Machine-learning estimates, not calculations

{"compound": "Mo3Te4(10-11) grown on AlTaO4(010)", "method": "ML-predicted r2SCAN+rVV10", "remark": "this method failed a lab check: work of separation", "work of separation per unit area [J m-2]": 0.49}
{"compound": "PaN(111) grown on Ni2Si(001)", "method": "ML-predicted r2SCAN+rVV10", "work of separation per unit area [J m-2]": 4.09}
{"compound": "Fm-3m PaAs(100) on P-6m2 InSe(0001)", "method": "ML-predicted r2SCAN+rVV10", "remark": "this method failed a lab check: work of separation", "work of separation per unit area [J m-2]": 0.62}
{"compound": "Fe(110) grown on FeSi(110)", "method": "ML-predicted r2SCAN+rVV10", "remark": "this method failed a lab check: work of separation", "work of separation per unit area [J m-2]": 3.92}
{"compound": "PaN(100) grown on Cu(100)", "method": "ML-predicted r2SCAN+rVV10", "work of separation per unit area [J m-2]": 2.34}
{"compound": "Pt2Si(100) grown on CaS(100)", "method": "ML-predicted r2SCAN+rVV10", "remark": "this method failed a lab check: work of separation", "work of separation per unit area [J m-2]": 1.02}
{"compound": "CoSn2(101) grown on α-W(110)", "method": "ML-predicted r2SCAN+rVV10", "work of separation per unit area [J m-2]": 3.48}
{"compound": "ThSe(100) grown on Ti5Si4(001)", "method": "ML-predicted r2SCAN+rVV10", "work of separation per unit area [J m-2]": 2.04}